Cd(0001) on HfO2(100) (polar orthorhombic hafnia structure) was studied in ML-r2SCAN+rVV10 (remark: this method failed a lab check), where its work of interfacial separation per unit area equals 0.49 J m-2. Within ML-r2SCAN+rVV10, rock salt-type ZrC (110) with a Pd (001) overlayer (remark: this method failed a lab check) is found to have a work of interfacial separation per unit area of 4.43 J m-2. Within ML-r2SCAN+rVV10, C40-type VSi$_2$ (11$\bar{2}$1) with a Pb (001) overlayer (remark: this method failed a lab check) is found to have a work of interfacial separation per unit area of 1.25 J m-2. Ta-terminated TaN (10$\bar{1}$2) (tungsten carbide type) with a Mo (110) overlayer was studied in ML-r2SCAN+rVV10 (remark: this method failed a lab check), where its work of interfacial separation per unit area equals 4.56 J m-2.